Pd2CAu (P4/mmm) by ML-DFT (r2SCAN) -> predicted band gap Eg 0.00 eV
monolayer PdS2 on Ca2N by ML-r2SCAN+rVV10 -> unrelaxed work of separation W_sep 2.25 J m⁻²
Rb₄YSc₃S₈ (R3̄m) by ML-DFT (r2SCAN) -> effective mass of holes 0.79 m_e
CdS (Fm-3m), Li on Cd's site, in the growth that favours it most by ML-r2SCAN with HSE06 band edges (remark: further charges may be stable) -> defect formation energy E^f for a mid-gap Fermi level 0.43 eV